| compound | space group | theory | me* in the ab plane [m0] |
|---|---|---|---|
| CsCdInCl6 | P312 | ML-r2SCAN+rVV10 | 0.69 |